Estimates, from a fitted model

compound | ML-estimated band gap [eV]
Rb₀.₃₅Cs₀.₆₅PbI₃: 1.94
BaSiV₂O₈ [C2/m]: 2.84
In₀.₃₃Ga₀.₆₇Sb: 0.47
Sb₀.₁La₀.₉ErS₃: 2.08
Bi₂Te₀.₉₈Se₂.₀₂: 0.24
Al₃In₃Hg₄Se₁₃: 1.82
ScCuTe₄Be₂: 1.08
KGeS₄Au [P2₁]: 2.21
Ge0.15Sn0.85Sb4Te7: 0.34
Cu₃NbS₃.₇₆Te₀.₂₄: 2.42
PSeCl: 2.59
Sr₂LiCu₃S₅: 0.88
MgP1.2As2.8: 1.00
MgGa₂Te₄: 1.80
AgC₄P₃: 2.84
Cs2BeGe3Se8: 2.25
Sn₀.₉₉Mn₀.₀₁O₂ [P4₂/mnm]: 3.72
RbSmSiSe4: 2.60
ScN5 [P21/m]: 3.67
Tl₂InAlTe₄: 1.05
Ge₀.₂S₀.₂Sr₀.₈Se₀.₈: 2.29
Ba₂Ca₀.₂₅Sr₀.₇₅SeO₆: 3.94
BaPrFeCo₀.₀₈Cu₀.₉₂O₅.₁₅: 1.54
AuYb(PS₃)₂: 1.71